Si₀.₈₃Ge₀.₁Al₀.₀₇O₁.₉₇ glass was studied in ML-r²SCAN with HSE06's shift (remark: a learned potential made the glass; this method failed a lab check), where its estimated Tauc band gap equals 6.29 eV.

Within ML-r²SCAN+rVV10, Cmcm ScGe2(010) on P63/mmc InGaO3(11-20) (remark: this method failed a lab check) is found to have a work of separation per unit area of 2.37 J/m².

Within ML-r²SCAN+rVV10, the rhombohedral NaYS₂(0001)/orthorhombic Cu₃Ge(100) interface (remark: this method failed a lab check) is found to have a work of separation per unit area of 0.42 J/m².

Within ML-r²SCAN, AlTi₁₆Sc₇C₁₅ (space group R3c) is found to have a free-carrier plasma frequency of 1.94 eV.

amorphous HfSiO₄ with a MgMo overlayer was studied in ML-r²SCAN (remark: a learned potential made the glass), where its unrelaxed work of adhesion equals 1.41 J/m².

W₀.₈₄B₀.₁₁P₀.₀₅O₂.₈₁ glass was studied in ML-r²SCAN+rVV10 (remark: a learned potential made the glass), where its modulus of elasticity equals 38.2 GPa.

Within ML-r²SCAN+rVV10, Cd(0001) on SnO2-ended BaSnO3(001) (cubic perovskite structure) (remark: this method failed a lab check) is found to have an interface separation energy of 1.01 J/m².

Within ML-r²SCAN, RhRuZr₂ (space group Fm3̄m) is found to have a free-carrier plasma frequency of 5.49 eV.

ZrAlGaO₅ (space group Amm2) was studied in ML-r²SCAN (remark: without LO-TO splitting), where its highest phonon wavenumber at q = 0 (without LO–TO splitting) equals 826 1/cm.

Within ML-RPBE, the (110) facet of CoSb₂ (cobalt diantimonide) (space group Fddd) is found to have a ΔE_O (RPBE) of 0.96 eV.

Ba2MnPdO6 (space group C2/m) was studied in ML-r²SCAN+U (remark: without LO-TO splitting), where its highest phonon wavenumber at q = 0 (without LO–TO splitting) equals 669 1/cm.

Mn8Cr5Co2Au2S22 (space group Pmmm) was studied in ML-r²SCAN, where its free-carrier plasma frequency equals 1.30 eV.

the PbHfₓTi₁₋ₓO₃ (x = 0.75)/PbSnO₃ heterojunction on a (001) Sr₀.₅Pb₀.₅HfO₃ substrate was studied in an ML model of a dielectric-dependent hybrid + spin-orbit coupling (remark: this method failed a lab check), where its conduction band offset ΔE_c (positive if lower in the first layer) equals -0.57 eV.

P4/mmm FePt(101) on P-3m1 La2O2Se(01-11) was studied in ML-r²SCAN+rVV10 with HSE06 band edges (remark: this method failed a lab check), where its Schottky barrier height for electrons equals 1.36 eV.

Sn(100)/ML MoSSe (Se side down) was studied in ML-r²SCAN+rVV10, where its rigid work of separation equals 0.41 J/m².

Within ML-r²SCAN with HSE06 band edges, a Zr self-interstitial in ZrSrN₂ (space group P3m1) (remark: further charges may be stable) is found to have a charge-state transition level (0/-) referenced to the VBM of 1.84 eV.

Si₀.₃₆Te₀.₂₅Se₀.₃₉ glass was studied in ML-r²SCAN+rVV10 (remark: a learned potential made the glass), where its modulus of elasticity equals 15.5 GPa.

LuCrO4 (space group I4122) was studied in ML-r²SCAN+U, where its m_h equals 5.4 m0.

TaSr₃NaO₆ (space group R3̄c) was studied in ML-HSE06, where its optical dielectric constant equals 3.46.

MoNbO₅F (121̄) (space group Pm) was studied in ML-r²SCAN+rVV10, where its valence band maximum below the vacuum level equals 8.46 eV.

Within ML-PBEsol, NbIr4 (space group I4/m) is found to have a ρ(300 K) of 18.2 μΩ-cm.

2L-MgIn₂Te₄ was studied in ML-r²SCAN+rVV10 (remark: this method failed a lab check), where its separation energy per unit area equals 0.241 J/m².

A Zn dopant on a Mg site in zinc-blende magnesium sulfide was studied in ML-HSE06 (remark: further charges may be stable), where its charge-state transition level (+/0) referenced to the VBM equals 0.18 eV.

Sn₀.₁Ge₀.₆₇Te₀.₂₃ glass was studied in ML-r²SCAN+rVV10 (remark: a learned potential made the glass), where its density equals 5.58 g/cm^3.